compound & space group & theory & formation energy [eV/atom] \\
\hline
trigonal PuCo7SiH2 & P-3m1 & ML-r2SCAN meta-GGA & -0.12 \\